# Estimates from a network trained on simulations (not simulated directly)

ML-r2SCAN+rVV10 with HSE06 band edges predicts that As on Se's site in Cu2CdGeTe2Se2 (C2) (remark: further charges may be stable) has a (0/-) charge transition level above the VBM of 0.06 eV. ML-r2SCAN with HSE06 band edges predicts that Mo on Hf's site in HfO2 (Pbca) (remark: further charges may be stable) has a (0/-) charge transition level above the VBM of 3.92 eV. ML-r2SCAN+rVV10 with HSE06 band edges predicts that a V_{K} center in NaKS (Pnma) (remark: further charges may be stable) has a (0/-) charge transition level above the VBM of 0.91 eV. ML-DD-RSH-CAM predicts that a N_{S} center in GaS (P63/mmc) (remark: further charges may be stable) has a (0/-) charge transition level above the VBM of 0.98 eV. ML-r2SCAN with HSE06 band edges gives a Li_{Ca} center in dmitryivanovite (CaAl2O4) (remark: further charges may be stable) a (0/-) charge transition level above the VBM of 1.66 eV. ML-HSE predicts that a V_{F} center in YBiF6 (R-3) (remark: further charges may be stable) has a (0/-) charge transition level above the VBM of 5.15 eV. ML-DD-RSH-CAM predicts that a Si_{As} center in GaAs (P42/mnm) (remark: further charges may be stable) has a (0/-) charge transition level above the VBM of 0.08 eV. ML-r2SCAN+rVV10 with HSE06 band edges gives Rb vacancy in RbNaSe (P4/nmm) (remark: further charges may be stable) a (0/-) charge transition level above the VBM of 0.74 eV.